Q: What does ML-r2SCAN+U+rVV10 shifted to the HSE06 gap give for CsGaSnCl6 (space group No. 149)?
A: The threshold energy for direct absorption of 1 per micrometer is 4.35 eV.

Task: estimate the ML-r²SCAN result for Au2FeWN4 (space group No. 2).
Answer: largest site-resolved magnetic moment 3.23 Bohr magnetons

Q: What does ML-r²SCAN give for LaYGa2Ge6Au6 (space group P3m1)?
A: The elastic stiffness C11 is 128 GPa.

Task: estimate the ML-r²SCAN result for Mn6Ga3Ag3S8N4 (space group No. 12).
Answer: TD derived from the average phonon frequency 459 K

Task: estimate the ML-r²SCAN result for V12Pd2Pt (space group No. 73).
Answer: ρ_calc 8.34 g/cm³

Q: What does ML-r²SCAN give for La2ZnTiO6 (space group P21/c) (at 300 K)?
A: The frequency at 50% cumulative lattice thermal conductivity is 53.5 cm⁻¹.

Q: What does ML-r2SCAN+rVV10 give for Ra2Sr3P3H (space group No. 8)?
A: The net magnetic moment μ is 0.000 μB/atom.

Q: What does ML-r2SCAN+rVV10 give for Ni7Al16InS32 (space group No. 2)?
A: The magnetic energy difference ΔE = E_other − EFM (lowest-energy other order) is -5 meV per magnetic atom.

Q: What does ML-r²SCAN give for Zr2Co3Ru (space group P63/mmc)?
A: The Poisson coefficient is 0.357.

Task: estimate the ML-r2SCAN+rVV10 result for Zr2InN (0001)/Ti5Si3 (10-10).
Answer: work function of Zr2InN minus that of Ti5Si3 0.61 eV

Task: estimate the ML-r²SCAN result for Y2Lu2GaAg6Au (space group No. 146).
Answer: Fermi-surface rms average of vF 4.14 ×10⁵ m/s

Q: What does ML-r²SCAN give for PbSnO3 (space group No. 62)?
A: The energy spacing of the two uppermost valence bands is 0.001 eV.